We used a machine-learned model to estimate what the named method would give for every value below; these are not calculations or measurements. Some random noise has been added.

For the binding energy (neutral pair relative to its separate neutral parts, positive if bound) for Li substituting for Mo with a single As atom replacing S as its nearest neighbour in MoS2 (P63/mmc), the ML-HSE06 value is 0.4 eV.
The ML-HSE06 result for the neutral binding energy (referenced to the two isolated neutral defects, positive if pairing is favoured) of a single Sc interstitial paired with Mg occupying one Ge site at nearest-neighbour distance in SiGe, ordered as zinc blende (the real alloy is random) is 2.65 eV.
ML-HSE06 neutral binding energy (referenced to the two isolated neutral defects, positive if pairing is favoured) for the nearest-neighbour pair of one W atom in an interstitial position and a substitutional Cl atom in silicon: about 2.7 eV.
Within the ML-HSE06 approximation, the interstitial detachment energy (cost of moving the added interstitial far from the cluster, all species neutral) for the Zr interstitial trapped by a complex of one vacancy and three Te on adjoining lattice sites in Si takes the value about 1.4 eV.
This section concerns the 1NN complex of Br at a site normally held by N with one Sc atom in place of a host Al atom in wurtzite AlN, whose defect-pair binding energy (all species neutral, positive for attraction) in ML-HSE06 is 0.7 eV.
With ML-r2SCAN+rVV10, the film-substrate work of separation (including relaxation, with the impurity remaining on the surface where it is more stable) for HfO2(100) (polar orthorhombic hafnia structure) covered first with 9.9 atoms of Mn per square nanometre and then with Mo(110) (remark: this method failed a lab check: a work of adhesion's change between two substrates) is about 2.3 J/m2.
The ML-r2SCAN result for the bulk-to-interface segregation energy of the Au interstitial where CaAl2 (relaxed from COD 1010450) meets Si(001) (remark: an idealized interface) is -2.8 eV.
Result for a single C atom replacing Ge and Fe substituting for Ge side by side in Ge (Fd-3m), ML-HSE06 level, binding energy (energy released when two neutral defects form a neutral pair): about 0.4 eV.
